Estimated by a model fitted to DFT

crystal & functional & remark & W$_{sep}$ [J/m²] \\
\hline
Chevrel-phase Mo$_3$Te$_4$(10$\bar{1}$1)/cubic Ta$_3$Al$_2$C(100) stack & estimated r²SCAN+rVV10 & - & 2.31 \\
F-43m AgI(110) on I4/mmm Ca4Sb2O(001) & estimated r²SCAN+rVV10 & - & 0.56 \\
tetragonal MnIr(101)/grossite CaAl$_4$O$_7$(100) stack & estimated r²SCAN+rVV10 & this method failed a lab check: work of separation & 1.25 \\
Pt(001) in contact with CaF$_2$(110) & estimated r²SCAN+rVV10 & this method failed a lab check: a work of adhesion's change between two substrates & 0.59 \\
tetragonal CdZnTe$_2$(100) [zincblende (110)]/tetragonal SrHBr(001) stack & estimated r²SCAN+rVV10 & - & 0.25 \\
AgMg(110) on YB-ended YB2(11−21) (aluminium diboride structure) & estimated r²SCAN+rVV10 & this method has passed no lab check, and failed one on pairs that react & 1.94 \\
TaN(10$\bar{1}$0) [P$\bar{6}$2m]/orthorhombic PtGe(011) stack & estimated r²SCAN+rVV10 & - & 2.79 \\
P21/m Pt6Si5(001) on R-3m RbDyO2(0001) & estimated r²SCAN+rVV10 & this method failed a lab check: work of separation & 0.7 \\
orthorhombic PtGe$_2$(110)/tetragonal WB(001) stack & estimated r²SCAN+rVV10 & - & 1.98 \\
cubic DyH$_2$(111)/hexagonal InN(0001)A stack & estimated r²SCAN+rVV10 & this method failed a lab check: work of separation & 2.22 \\
NiAs-type RhTe(10$\bar{1}$0)/bcc Nb(110) stack & estimated r²SCAN+rVV10 & - & 3.02 \\
trigonal ZrS$_2$(0001)/antifluorite K$_2$S(111) stack & estimated r²SCAN+rVV10 & - & 0.27 \\
I4/mcm CoSn2(100) on I41/a SrZnF4(101) & estimated r²SCAN+rVV10 & this method failed a lab check: work of separation & 0.65 \\
tetragonal Pt$_3$Ge(101)/α-BiNbO$_4$(010) stack & estimated r²SCAN+rVV10 & this method failed a lab check: work of separation & 0.81 \\
Cmcm TaB(001) on P41212 SiO2(101) & estimated r²SCAN+rVV10 & this method failed a lab check: work of separation & 2.71 \\
fcc Pt(100)/fcc Ag(111) stack & estimated r²SCAN+rVV10 & - & 3.13 \\
I4/mmm TiH2(112) on Fm-3m MnO(100) & estimated r²SCAN+rVV10 & this method failed a lab check: work of separation & 1.83 \\
rhombohedral BiI$_3$(0001)/trigonal CaI$_2$(0001) stack & estimated r²SCAN+rVV10 & - & 0.18 \\
tetragonal Ca$_4$Sb$_2$O(001)/tetragonal TeO$_2$(101) stack & estimated r²SCAN+rVV10 & - & 1.08 \\
orthorhombic Fe$_3$Al$_2$Si$_4$(010)/hexagonal BaAg$_5$(11$\bar{2}$1) stack & estimated r²SCAN+rVV10 & - & 1.98 \\
tetragonal Nb$_5$Te$_4$(110)/tetragonal Mo$_2$B(211) stack & estimated r²SCAN+rVV10 & - & 2.08 \\
TiN(001) in contact with LaOCl(001) & estimated r²SCAN+rVV10 & this method failed a lab check: a work of adhesion's change between two substrates & 0.49 \\
tetragonal ZrO$_2$(001)/β-NaN$_3$(01$\bar{1}$2) stack & estimated r²SCAN+rVV10 & - & 0.7 \\